Estimates, from a fitted model

Columns: ML-estimated enthalpy of formation [eV/atom]; ML-estimated bulk modulus [GPa]; ML-estimated volume per atom [Å³ per atom]; ML-estimated thermal conductivity κ [W/m·K]
V3Mg2Rb2NO9 = -2.4, 51, 15.70, 1.6
GdS3Rh = -1.4, 107, 18.46, 2.7
CrSrBr5 = -1.6, 20.2, 30.3, 0.76
Cu4Yb3 = -0.24, 54, 20.7, 31
LaFeTe3 [Pnma] = -1.0, 50, 27.7, 1.0
NiLa2 = -0.22, 38.3, 27.8, 3.0
Y2Ni = -0.31, 57, 24.2, 2.7
RuBi2 = 0.08, 87, 23.9, 3.9